Estimates for ideal, clean interfaces

orthorhombic PtSi(100) on an orthorhombic V6Si5(010) substrate was studied in estimated r2SCAN+rVV10, where its work of separation equals 3.6 J/m².
Within estimated r2SCAN+rVV10, fcc Cu(110) on a cubic ZrRh3(110) substrate is found to have a work of separation of 3.7 J/m².
Within estimated r2SCAN+rVV10, TiN(001)/rock salt-structured TiC(001) (remark: this method has passed no lab check, and failed one on pairs that react) is found to have a work of separation of 1.4 J/m².
Within estimated r2SCAN+rVV10, P63/mmc Hf3Al3C5(0001) on I-42d AgGaS2(101) (remark: this method failed a lab check: work of separation) is found to have a work of separation of 2.2 J/m².